Machine-learning estimates for materials that may not exist (not simulated directly)

| Formula | Symmetry | System | Functional | Surface energy per unit area [J/m2] |
|---|---|---|---|---|
| Zr3Ti4Al13 | P4/mmm | (115) facet | ML-DFT-r2SCAN | 1.6 |
| La4Sc7Al8Ag2 | Cm | (010) facet | ML-DFT-r2SCAN | 1.3 |
| Ru2MnSi2 | P4/mbm | (111) surface | ML-DFT-r2SCAN | 2.0 |
| YAl2Ge2 | P-3m1 | (0001) surface | ML-DFT-r2SCAN | 0.8 |
| Ni5Pt6Sn | Immm | (013) facet | ML-DFT-r2SCAN | 1.7 |
| Sr2Tm3Cu2 | P-1 | (01-1) facet | ML-DFT-r2SCAN | 0.7 |
| CsUO3Cl | P21/m | (201) facet | ML-DFT-r2SCAN | 0.2 |
| CuCdAlO3 | C2221 | (001) facet | ML-r2SCAN+rVV10 | 1.3 |
| Li6Pt2Cu | P6/mmm | (11-21) surface | ML-DFT-r2SCAN | 0.8 |
| Y2CuSb4 | P-4m2 | (001) facet | ML-r2SCAN+rVV10 | 0.9 |
| lithium iron arsenate | I212121 | (013) facet | ML-r2SCAN+U+rVV10 | 0.9 |
| Ti4TaN5 | P63/mmc | (11-20) facet | ML-DFT-r2SCAN | 2.5 |
| BaSnSb2S6 | P21/m | (101) surface | ML-r2SCAN+rVV10 | 0.4 |
| Fe7Si | Fm-3m | (110) surface | ML-DFT-r2SCAN | 2.5 |
| gallium tantalate | Pbcn | (010) facet | ML-DFT-r2SCAN | 1.1 |
| TlGeTe2 | P21/c | (110) facet | ML-DFT-r2SCAN | 0.1 |
| Sr3Pd2Zn3 | Cmcm | (010) facet | ML-DFT-r2SCAN | 0.5 |
| silver iodide | P-31c | (0001) facet | ML-DFT-r2SCAN | 0.0 |
| Lu3RhSe2 | P-3m1 | (01-11) surface | ML-DFT-r2SCAN | 0.8 |
| ScCrPt4 | Pbam | (110) facet | ML-DFT-r2SCAN | 1.9 |
| Zr2GaN | P63/mmc | (0001) facet | ML-DFT-r2SCAN | 2.1 |
| Ta4Pt2N | Fd-3m | (100) facet | ML-r2SCAN+rVV10 | 3.2 |
| TmPdSn | Pnma | (210) surface | ML-DFT-r2SCAN | 1.2 |
| sodium hydride | Pm-3m | (100) facet | ML-DFT-r2SCAN | 0.4 |